Surrogate-model predictions

{"formula": "IGZO (InGaZnO4)", "sg": "P2/m, #10", "case": "Sc–Hf complex (ScIn–HfZn), ordered alloy", "xc": "estimated HSE06", "binding energy (positive if they attract) (Hf_Zn(+2) + Sc_In(0) → Hf_Zn–Sc_In(+2)) [eV]": 0.14}